Within ML-r2SCAN+rVV10 shifted to the HSE06 gap, Fr3Hg2Cl2F5 [I4/mmm, No. 139] is found to have a predicted onset above band gap of 1.351 eV.
ordered ZnTe0.2Se0.8 [P2, No. 3] was studied in ML-r2SCAN+rVV10, where its gap slope with pressure equals 62 meV/GPa.